# Values estimated by a neural network for real and hypothetical materials

formula; theory; free energy of segregation to grain boundaries [eV]
Sb impurity in Rh at T = 400 K; ML-r²SCAN; -0.72
Cu impurity in Ti at T = 800 K; ML-r²SCAN; -0.41
Ti impurity in Co at T = 600 K; ML-r²SCAN; -0.36
Hg impurity in Ir at T = 700 K; ML-r²SCAN; -0.97
Cl impurity in Ta at T = 600 K; ML-r²SCAN; -1.94
In impurity in Mo at T = 850 K; ML-r²SCAN; -0.90
As in W at 500 K; ML-r²SCAN; -1.89
Tl impurity in Ni at T = 800 K; ML-r²SCAN; -0.96
Cd impurity in Al at T = 400 K; ML-r²SCAN; -0.40
Pt in Co at 750 K; ML-r²SCAN; -0.30
Zn impurity in Al at T = 400 K; ML-r²SCAN; -0.16
Te impurity in Cu at T = 700 K; ML-r²SCAN; -0.93
N in Ir at 500 K; ML-r²SCAN; -1.21
Hf impurity in Ni at T = 550 K; ML-r²SCAN; -0.90
In impurity in Al at T = 400 K; ML-r²SCAN; -0.52
Bi in W at 450 K; ML-r²SCAN; -2.32